Q: What does ML-r2SCAN+rVV10 give for amorphous Ga17Sb7Te46S30 (remark: a learned potential made the glass)?
A: The mean coordination is 2.7.

Task: estimate the ML-DFT (r2SCAN) result for Ba2PdRuO6 (I4/m).
Answer: rms Fermi velocity 2.31 ×10⁵ m/s